Machine-learning estimates, not calculations

Calculations on Mo migration by the interstitial mechanism in TiO2 in P42/mnm (rutile, charge +2) with estimated HSE06 hybrid DFT yield a migration barrier of 1.77 eV.
With ML-estimated HSE06 hybrid DFT, we obtain for Br on Ge's site next to Ga on Ge's site in diamond-cubic Ge in Fd-3m a binding energy E_b (positive if bound) for Fermi energy at the valence band edge of 1.28 eV.
With ML-predicted r2SCAN meta-GGA, we obtain for O-vacancy-assisted migration of O-site Te in θ-Al2O3 in #12 (+2 charge state) a migration barrier of 2.95 eV.
With estimated HSE06 hybrid DFT, we obtain for Te on Si's site next to Y on Si's site in diamond cubic Si in Fd-3m a binding energy E_b (positive if bound) for Te_Si[2+] + Y_Si[1−] ⇌ (Te_Si-Y_Si)[1+] of 1.52 eV.
With ML-estimated HSE06 hybrid DFT, we obtain for C-site Ge next to Si-site Zn in 4H-SiC a binding energy E_b (positive if bound) for neutral pair from neutral constituents of 1.36 eV.
With surrogate HSE06 hybrid DFT, we obtain for Sn-site Sb next to Sn-site Sr in rutile SnO2 a binding energy E_b (positive if bound) for Sb_Sn[1+] + Sr_Sn[0] ⇌ (Sb_Sn-Sr_Sn)[1+] of 0.35 eV.
Calculations on W-site Re next to Cr in an interstitial position in 2H-WSe2 with surrogate HSE06 hybrid DFT yield a binding energy E_b (positive if bound) for Re_W[1+] + Cr_i[2+] ⇌ (Re_W-Cr_i)[3+] of -0.73 eV.
Calculations on B-site Fe next to As-site N in zinc-blende BAs with ML-estimated HSE06 hybrid DFT yield a binding energy E_b (positive if bound) for Fermi energy at mid-gap of 1.2 eV.
Calculations on Li in an interstitial position next to Mn in an interstitial position in B4 ZnO with surrogate HSE06 hybrid DFT yield a binding energy E_b (positive if bound) for Fermi energy at the valence band edge of -1.29 eV.
Calculations on O-vacancy-assisted migration of O-site Te in polar orthorhombic HfO2 in #29 (+2 charge state) with ML-estimated r2SCAN meta-GGA yield a migration barrier of 2.27 eV.
With ML-HSE06 hybrid DFT, we obtain for K in an interstitial position next to a native O interstitial in quartz (SiO2) in #154 a binding energy E_b (positive if bound) for neutral pair from neutral constituents of 5.04 eV.
Calculations on Al-site Sc next to Al-site Y in wurtzite AlN with estimated HSE06 hybrid DFT yield a binding energy E_b (positive if bound) for neutral pair from neutral constituents of -0.06 eV.
With ML-estimated HSE06 hybrid DFT, we obtain for In-site Cd next to P-site Si in zinc-blende InP a binding energy E_b (positive if bound) for Cd_In[1−] + Si_P[1−] + 2 h⁺ ⇌ (Cd_In-Si_P)[0] of 0.24 eV.
With surrogate HSE06 hybrid DFT, we obtain for Ga-site Ge next to Cl in an interstitial position in α-GaN (remark: shallow levels aren't counted) an ε(0/1+) − E_v of 2.05 eV.
Calculations on Zr-site In next to Hf-site Mg in ordered Hf0.5Zr0.5O2 in #7 (ordered alloy) with ML-estimated HSE06 hybrid DFT (remark: shallow levels aren't counted) yield an ε(0/1+) − E_v of 0.71 eV.
With ML-estimated HSE06 hybrid DFT, we obtain for Ga-site Li next to O-site Se in monoclinic Ga2O3 a binding energy E_b (positive if bound) for Li_Ga[1+] + Se_O[3+] ⇌ (Li_Ga-Se_O)[4+] of 5.52 eV.
Calculations on Fe in an interstitial position next to vanadium in an interstitial position in cubic BN with ML-HSE06 hybrid DFT yield a binding energy E_b (positive if bound) for Fe_i[0] + vanadium_i[1−] ⇌ (Fe_i-vanadium_i)[1−] of 1.9 eV.
Calculations on Mo-site Ga next to S-site Ga in 2H-MoS2 in #194 with ML-HSE06 hybrid DFT (remark: shallow levels aren't counted) yield an ε(0/1+) − E_v of 0.04 eV.
With ML-estimated HSE06 hybrid DFT, we obtain for Zr-site B next to Zr-site C in m-ZrO2 a binding energy E_b (positive if bound) for Fermi level at the host's own trapped hole's level of 0.87 eV.
With surrogate HSE06 hybrid DFT, we obtain for As-site C next to Al-site Zr in cubic AlAs a binding energy E_b (positive if bound) for neutral pair from neutral constituents of 2.41 eV.
Calculations on Cu in an interstitial position next to O in an interstitial position in diamond (C) with ML-HSE06 hybrid DFT (remark: shallow levels aren't counted) yield an ε(1−/1+) − E_v of 2.83 eV.
Calculations on I hopping between interstitial positions in zinc-blende CdTe in #216 (+1 charge state) with ML-HSE06 hybrid DFT yield a migration barrier of 0.76 eV.
With ML-estimated HSE06 hybrid DFT, we obtain for P on As's site next to interstitial C in zinc-blende GaAs in F-43m a binding energy E_b (positive if bound) for neutral pair from neutral constituents of 0.6 eV.
With estimated HSE06 hybrid DFT, we obtain for Si-site C next to N-site I in β-Si3N4 a binding energy E_b (positive if bound) for Fermi energy at mid-gap of 2.59 eV.
Calculations on Y-site Hf next to Y-site La in bixbyite Y2O3 with ML-estimated HSE06 hybrid DFT (remark: shallow levels aren't counted) yield an ε(1−/0) − E_v of 5.42 eV.
With estimated r2SCAN meta-GGA, we obtain for Ta-vacancy-assisted migration of Ta-site Cd in WC-type TaN in #187 a migration barrier of 3.31 eV.
With estimated HSE06 hybrid DFT, we obtain for Fe on Zn's site next to Si on O's site in InGaZnO4 in P2/m (an ordered alloy) a binding energy E_b (positive if bound) for Fe_Zn[0] + Si_O[1−] ⇌ (Fe_Zn-Si_O)[1−] of 1.15 eV.
Calculations on W-site B next to W-site Re in 2H-WS2 with ML-predicted HSE06 hybrid DFT yield a binding energy E_b (positive if bound) for B_W[1−] + Re_W[1+] ⇌ (B_W-Re_W)[0] of 0.47 eV.